Estimates, from a fitted model

Columns: ML-estimated highest optical phonon frequency [meV]; ML-estimated thermal conductivity [W/(m K)]
CoAsO4 is 120, 7.2
K2ZnSiO4 [Pca21, no. 29] is 120, 2.19
Tb6Nb2SiO16 is 110, 1.32
Rb4TaTlPb4O12 is 83, 0.87
CeFeSn is 28, 2.30
Mn3Li2P4O14 is 150, 2.14
TiClS is 52, 3.43
AgMn2O4 is 80, 2.79
AgTe4Au0.33Ni0.67 is 24, 0.73
Cs2Zn3CdBr6Cl4 is 40, 0.457
Ba3Sb5O3 is 53, 1.50
CaMn8Sb2P4 is 46, 3.26
BaCe0.97Dy0.03O2.975 is 68, 3.05
CsEuSeS3 is 52, 0.94
Ni1.85Pt0.15 is 36, 122